Properties predicted by machine learning for known or invented materials

1. BrCrF6 (space group P2_1): ML-HSE06 estimated band-gap energy 4.10 eV
2. ZrIr2 on a diamond(111) substrate: ML-r2SCAN with HSE06 band edges (remark: this method failed a lab check) n-SBH 4.13 eV
3. C13H15NO5S (space group P-1), N_O–O_N double antisite, charge: 0: ML-r2SCAN+rVV10 E_f (close antisite pair) 1.69 eV
4. cubic barium fluoride (110) on top of tetragonal lanthanum fluorosulfide (001): ML-r2SCAN+rVV10 with HSE06 band edges valence band lineup (BaF2 measured from LaSF) -2.93 eV
5. Ag2BiCl9InK (space group P-42c): ML-r2SCAN+rVV10 heat of formation -1.25 eV/atom
6. rhombohedral MgAl2Se4(0001) on top of orthorhombic BaPdS2(110): ML-r2SCAN+rVV10 with HSE06 band edges valence band lineup (MgAl2Se4 measured from BaPdS2) -0.95 eV
7. junction between Si0.78125Ge0.21875 and Si0.1875Ge0.8125 on Ge(001): ML-HSE06 + SOC (remark: this method failed a lab check) conduction band lineup (Si0.1875Ge0.8125 measured from Si0.78125Ge0.21875) 0.60 eV
8. (001)-oriented AlBeCo surface (space group P4/mmm): an ML model of the study of adsorption in HSE06+D4 (starting from r2SCAN's structures) adsorption energy of hydrogen from HSE06 with the D4 dispersion correction -0.80 eV
9. tetragonal Mo3B2(100)/cubic SiC2N4(110) junction: ML-r2SCAN+rVV10 (remark: this method failed a lab check) ideal work of separation (W_sep) 1.41 J m-2
10. ZrFeNi (space group Imma), (101) surface: ML-r2SCAN vacuum work function 3.44 eV
11. amorphous Mg13.9Si12.7Y10.7Ti2.4O60.2: ML-HSE06 (remark: a learned potential made the glass) estimated band gap including tail states 4.87 eV
12. amorphous Zr91Sn9 oxide: ML-r2SCAN+rVV10 (remark: a learned potential made the glass) energy of formation from the elements -3.49 eV/atom